I4₁/amd ZrSiO₄(110)/Pm3̄m TaIr₃(100), coincidence cell 4 / ML-r2SCAN+rVV10 (remark: this method failed a lab check) / work of separation W_sep 2.17 J m-2
Fd-3m ZrMo2(111) on P63mc ZnS(10-10) [4H polytype] / ML-r2SCAN+rVV10 (remark: this method failed a lab check) / work of separation W_sep 2.49 J m-2
I-42d AgInS2(110) on Fm-3m Cu(100), fit 4 / ML-r2SCAN+rVV10 (remark: this method failed a lab check) / work of separation W_sep 1.63 J m-2
I4₁/amd WB(001)/P3̄m1 La₂O₃(0001) / ML-r2SCAN+rVV10 (remark: this method failed a lab check) / work of separation W_sep 1.42 J m-2
P4/mmm FePt(101)/Pmna PdP₂O₆(210) / ML-r2SCAN+rVV10 (remark: this method failed a lab check) / work of separation W_sep 1.79 J m-2
P4/nmm SrTiN2(001) on Pm-3m BaSnO3(100), fit 3 / ML-r2SCAN+rVV10 (remark: this method failed a lab check) / work of separation W_sep 2.82 J m-2
P21/c Ba2TiO4(10-1) on P42/mnm SnO2(100) / ML-r2SCAN+rVV10 (remark: this method failed a lab check) / work of separation W_sep 1.35 J m-2
Fm3̄m CaF₂(111)/I4₁/a SrWO₄(101) / ML-r2SCAN+rVV10 (remark: this method failed a lab check) / work of separation W_sep 0.50 J m-2
Immm Sr₂PdO₃(001)/Fm3̄m NdS(100) / ML-r2SCAN+rVV10 (remark: this method failed a lab check) / work of separation W_sep 1.24 J m-2
Fm3̄m SrF₂(110)/P6₃/mmc PtSn(101̄0) / ML-r2SCAN+rVV10 (remark: this method failed a lab check) / work of separation W_sep 0.52 J m-2
Ibam Ba2ZnAs2(010) on P212121 GeF2(011), fit 2 / ML-r2SCAN+rVV10 (remark: this method failed a lab check) / work of separation W_sep 0.89 J m-2
P6/mmm YCu5(0001) on Pnma ThSe2(001) / ML-r2SCAN+rVV10 (remark: this method failed a lab check) / work of separation W_sep 1.61 J m-2
R3̄c LaCuO₃(101̄4)/Fm3̄m RaF₂(111) / ML-r2SCAN+rVV10 (remark: this method failed a lab check) / work of separation W_sep 0.92 J m-2
P6/mmm FeSn(101̄0)/I4₁/a SrWO₄(101) / ML-r2SCAN+rVV10 (remark: this method failed a lab check) / work of separation W_sep 0.60 J m-2
Imma SiB₃(010)/P2₁/m TiS₃(001) / ML-r2SCAN+rVV10 (remark: this method failed a lab check) / work of separation W_sep 1.55 J m-2
P2₁/c Ag₂SiS₃(001)/P6₃/mmc BaAgSb(0001) / ML-r2SCAN+rVV10 (remark: this method failed a lab check) / work of separation W_sep 0.98 J m-2
Fm3̄m Al(100)/Pm3̄m CsCl(110) / ML-r2SCAN+rVV10 (remark: this method failed a lab check) / work of separation W_sep 0.31 J m-2
Pm3̄m SrTiO₃(100)/F4̄3m ZnTe(110) / ML-r2SCAN+rVV10 (remark: this method failed a lab check) / work of separation W_sep 0.39 J m-2
Pm3̄n Nb₃Pt(111)/Pnma BaCu₂S₂(101) / ML-r2SCAN+rVV10 (remark: this method failed a lab check) / work of separation W_sep 2.83 J m-2
Immm CsS(011)/Fd3̄m Ge(111) / ML-r2SCAN+rVV10 (remark: this method failed a lab check) / work of separation W_sep 0.53 J m-2
P63/mmc Zr(10-10) on P63/mmc Zr3Al3C5(0001) / ML-r2SCAN+rVV10 (remark: this method failed a lab check) / work of separation W_sep 3.33 J m-2
R3̄m MgB₉N(0001)/P3̄m1 Mg₃Sb₂(0001) / ML-r2SCAN+rVV10 (remark: this method failed a lab check) / work of separation W_sep 1.54 J m-2
Fm3̄m ZrN(100)/Fm3̄m Au(111), coincidence cell 2 / ML-r2SCAN+rVV10 (remark: this method failed a lab check) / work of separation W_sep 2.22 J m-2
Pnma YF3(010) on Fm-3m KBr(100) / ML-r2SCAN+rVV10 (remark: this method failed a lab check) / work of separation W_sep 0.29 J m-2
I4/mmm SrO2(001) on Pnma SrZrO3(010) / ML-r2SCAN+rVV10 (remark: this method failed a lab check) / work of separation W_sep 0.96 J m-2
P6₃/mmc Tm(101̄1)/P4/mmm FePd(001) / ML-r2SCAN+rVV10 (remark: this method failed a lab check) / work of separation W_sep 4.04 J m-2
I4₁/amd LuVO₄(100)/P6₃/mmc Ru(101̄0) / ML-r2SCAN+rVV10 (remark: this method failed a lab check) / work of separation W_sep 1.70 J m-2
P6₃/mmc AuSn(101̄1)/P4₂/nmc ZrO₂(001) / ML-r2SCAN+rVV10 (remark: this method failed a lab check) / work of separation W_sep 0.58 J m-2
Pm3̄m ZrIr₃(100)/Im3̄m W(110) / ML-r2SCAN+rVV10 (remark: this method failed a lab check) / work of separation W_sep 6.34 J m-2
P63/mmc Ru(0001) on R-3m NaTmS2(10-14) / ML-r2SCAN+rVV10 (remark: this method failed a lab check) / work of separation W_sep 1.50 J m-2
Fm3̄m K₂Pt(111)/P3̄m1 La₂O₂S(0001) / ML-r2SCAN+rVV10 (remark: this method failed a lab check) / work of separation W_sep 0.38 J m-2
Pn3̄m Cu₂O(110)/R3̄c LaAlO₃(101̄4) / ML-r2SCAN+rVV10 (remark: this method failed a lab check) / work of separation W_sep 1.56 J m-2